Properties predicted by machine learning

When Cs$_{2}$NaMnCl$_{6}$ (I4/m, No. 87) is calculated with ML-r2SCAN+U+rVV10 shifted to the HSE06 gap, the n(E ⊥ c) at 589 nm is 1.96.

When YbCu$_{11}$ (I4$_{1}$/amd, No. 141) is calculated with ML-r2SCAN meta-GGA, the lowest plasmon frequency is 9.0 eV.